{"compound": "MnC2O4", "space_group": "C2/c", "system": "(10-1) surface, from the bulk band edges", "method": "ML-DFT-HSE06", "ionization energy [eV]": 7.1}
{"compound": "ZnCd2Te2Se", "space_group": "#36", "system": "(110) face, from the bulk band edges", "method": "ML-r²SCAN+rVV10", "ionization energy [eV]": 5.6}
{"compound": "Na5Hf4P3N12", "space_group": "#122", "system": "(101) face, from the bulk band edges", "method": "ML-DFT-HSE06", "ionization energy [eV]": 4.4}
{"compound": "RbScZnTe3", "space_group": "Cmcm", "system": "(001) surface, from the bulk band edges", "method": "ML-DFT-HSE06", "ionization energy [eV]": 4.7}
{"compound": "Pt3Cr4(PO4)6", "space_group": "#2", "system": "(1-10) face, from the bulk band edges", "method": "ML-r²SCAN+U", "ionization energy [eV]": 6.3}
{"compound": "BaVF3", "space_group": "P-1", "system": "(001) surface, from the bulk band edges", "method": "ML-r²SCAN+U", "ionization energy [eV]": 2.5}
{"compound": "MgTaNbO6", "space_group": "#18", "system": "(100) face, from the bulk band edges", "method": "ML-DFT-HSE06", "ionization energy [eV]": 7.4}
{"compound": "Y4Nb2O11", "space_group": "P-1", "system": "(101) surface, from the bulk band edges", "method": "ML-DFT-r2SCAN", "ionization energy [eV]": 6.8}
{"compound": "NaHo3O8", "space_group": "#12", "system": "(131) face, from the bulk band edges", "method": "ML-DFT-HSE06", "remark": "4f levels left out", "ionization energy [eV]": 6.3}
{"compound": "CaSbF5", "space_group": "P21/c", "system": "(111) surface, from the bulk band edges", "method": "ML-DFT-HSE06", "ionization energy [eV]": 7.6}
{"compound": "Sb(N3)3", "space_group": "#148", "system": "(01-12) face, from the bulk band edges", "method": "ML-DFT-HSE06", "ionization energy [eV]": 7.2}
{"compound": "Ba2Ge3O8", "space_group": "#12", "system": "(100) face, from the bulk band edges", "method": "ML-DFT-r2SCAN", "ionization energy [eV]": 2.5}
{"compound": "SiAg3AsSe3O", "space_group": "#62", "system": "(100) face, from the bulk band edges", "method": "ML-DFT-HSE06", "ionization energy [eV]": 5.7}
{"compound": "CdPbO3", "space_group": "#148", "system": "(01-12) face, from the bulk band edges", "method": "ML-DFT-r2SCAN", "ionization energy [eV]": 6.7}
{"compound": "Ca4Si2O9", "space_group": "#14", "system": "(001) face, from the bulk band edges", "method": "ML-DFT-HSE06", "ionization energy [eV]": 5.8}
{"compound": "Lu2PoO5", "space_group": "#15", "system": "(20-1) face, from the bulk band edges", "method": "ML-DFT-HSE06", "ionization energy [eV]": 6.3}
{"compound": "NiSnF6", "space_group": "P-1", "system": "(101) surface, from the bulk band edges", "method": "ML-r²SCAN+U", "ionization energy [eV]": 9.6}
{"compound": "ZnTiNb2O8", "space_group": "C2/c", "system": "(201) surface, from the bulk band edges", "method": "ML-DFT-HSE06", "ionization energy [eV]": 8.8}
{"compound": "C15H17FN2O2", "space_group": "#2", "system": "(010) face, from the bulk band edges", "method": "ML-DFT-HSE06", "ionization energy [eV]": 5.8}
{"compound": "RbH2PO2", "space_group": "#15", "system": "(001) face, from the bulk band edges", "method": "ML-DFT-HSE06", "ionization energy [eV]": 6.8}
{"compound": "LaVO4", "space_group": "I41/amd", "system": "(100) surface, from the bulk band edges", "method": "ML-DFT-HSE06", "ionization energy [eV]": 8.4}
{"compound": "Ba2UNpO6", "space_group": "#2", "system": "(010) face, from the bulk band edges", "method": "ML-r²SCAN+U", "ionization energy [eV]": 2.2}
{"compound": "CaSn(SeO4)2", "space_group": "#70", "system": "(013) face, from the bulk band edges", "method": "ML-DFT-HSE06", "ionization energy [eV]": 7.8}
{"compound": "Ca3Er4O9", "space_group": "#148", "system": "(01-12) face, from the bulk band edges", "method": "ML-DFT-HSE06", "remark": "4f levels left out", "ionization energy [eV]": 5.5}
{"compound": "C13H10FNO4S", "space_group": "#7", "system": "(10-1) face, from the bulk band edges", "method": "ML-DFT-r2SCAN", "ionization energy [eV]": 5.9}
{"compound": "MgGeP2", "space_group": "#33", "system": "(110) face, from the bulk band edges", "method": "ML-DFT-r2SCAN", "ionization energy [eV]": 5.3}
{"compound": "PoSO", "space_group": "#11", "system": "(10-1) face, from the bulk band edges", "method": "ML-DFT-HSE06", "ionization energy [eV]": 5.7}
{"compound": "Ag2SiS3", "space_group": "#19", "system": "(010) face, from the bulk band edges", "method": "ML-DFT-HSE06", "ionization energy [eV]": 6.5}
{"compound": "MgZn(CN2)2", "space_group": "I212121", "system": "(011) surface, from the bulk band edges", "method": "ML-DFT-HSE06", "ionization energy [eV]": 7.0}
{"compound": "C6H11O5N", "space_group": "#1", "system": "(1-10) face, from the bulk band edges", "method": "ML-r²SCAN+rVV10", "ionization energy [eV]": 6.4}
{"compound": "Nb4Ag2Pd6Se17", "space_group": "Pbam", "system": "(100) surface, from the bulk band edges", "method": "ML-DFT-HSE06", "ionization energy [eV]": 5.6}
{"compound": "Ba5Sn2P6", "space_group": "#55", "system": "(110) face, from the bulk band edges", "method": "ML-r²SCAN+rVV10", "ionization energy [eV]": 2.0}